Approximate values from a learned model for known or invented materials (not first-principles results).

We ran an ML model of the study of adsorption in HSE06+D4 (starting from r²SCAN's structures) on the (10-1) surface of Ca2PtSi2 [C2/m] and found that its energy of adsorption of oxygen from D4-corrected HSE06 is -1.84 eV.
We ran ML-HSE06 + spin-orbit coupling on the GaAs0.6875P0.3125–Cd0.875Mg0.125S heterointerface, strained to GaAs (110) (remark: this method failed a lab check) and found that its barrier height for electrons going from the first layer to the second layer is -0.53 eV.
When Ca3Y3Mg2CuS9 [C2/m] is calculated with ML-r²SCAN, the static dielectric constant κ is 17.7.
We ran ML-r²SCAN with HSE06 band edges on a K dopant on a Ba site (K(Ba)) in Ba5Ru2O10 [#98] (remark: further charges may be stable) and found that its (0/-) level relative to the valence band maximum is 0.73 eV.